A15 W, Ta as a dilute alloying solute by ML-r2SCAN meta-GGA -> dissolution energy from the elemental solute -0.14 eV
Ge(SeO3)2 (space group Pa-3, #205), point defect F_O by ML-HSE06 hybrid DFT (remark: further charges may be stable) -> charge-state transition level (1+/0) referenced to the VBM 2.73 eV
SiTe2(01-11)/Ru(10-10) by ML-r2SCAN+rVV10 (remark: this method failed a lab check) -> interface separation energy 3.12 J m-2
Rh (space group Fm-3m, #225), Sc as a dilute alloying solute by ML-r2SCAN meta-GGA -> dissolution energy from the elemental solute -2.36 eV
BaSe3 (space group P-421m), F on Se's site by ML-HSE06 hybrid DFT (remark: further charges may be stable) -> charge-state transition level (1+/0) referenced to the VBM 0.43 eV
MoC6In5 (space group Cmmm), (010) surface by ML-RPBE -> energy of sulfur adsorption with the revised Perdew–Burke–Ernzerhof (RPBE) functional -0.28 eV
CdBiSe (space group P1, #1) by ML-r2SCAN meta-GGA -> predicted E_gap 0.00 eV
I-42d CuAlSe2(101) on 4H SiC(0001)A by ML-r2SCAN+rVV10 (remark: this method failed a lab check) -> interface separation energy 2.25 J m-2
SmAlSF4 (space group C2/m, #12), T = 300 K by ML-r2SCAN+U -> k_L (no isotope scattering) 3.11 W/m-K
TeGeSe4 (space group C2/m, #12) by ML-r2SCAN+rVV10 -> predicted E_gap 0.04 eV
CaMnBeP2 (space group P3m1, #156), (11-20) face, from the bulk band edges by ML-r2SCAN meta-GGA -> valence band maximum below the vacuum level 4.12 eV
RbSH (space group P21/m, #11) by ML-r2SCAN+rVV10 -> conduction-band effective mass 0.43 mₑ
Zn2Sc2O5 (space group Pnnm, #58) by ML-HSE06 hybrid DFT (remark: without LO-TO splitting) -> top zone-centre optical mode 698 1/cm
Nb7Si8PO32 (space group Fmm2, #42) by ML-r2SCAN meta-GGA (remark: without LO-TO splitting) -> top zone-centre optical mode 1087 1/cm
a-Zr0.66Ta0.15Si0.11Ti0.08 by ML-r2SCAN meta-GGA (remark: a learned potential made the glass) -> density ρ 7.48 g/cc
Os(0001)/BeAl2O4(101) interface by ML-r2SCAN+rVV10 (remark: this method failed a lab check) -> work of interfacial separation per unit area 1.43 J m-2